Within ML-r2SCAN, K2TiSi6O15 [Cc] is found to have a G-modulus of 40.4 GPa.
Al$_{3}$GdSrO$_{7}$ [No. 35] was studied in ML-HSE06, where its predicted E$_{g}$ equals 5.98 eV.
Within ML-r2SCAN+rVV10, monolayer α-In2Se3 (tetrahedral In down) on VS2 is found to have a work of adhesion W$_{adh}$ for rigid separation of 0.25 J m⁻².
Within ML-HSE06+D3, ordered CdSe$_{0.75}$S$_{0.25}$ [No. 31] is found to have a ΔE$_{f}$ of -0.71 eV/atom.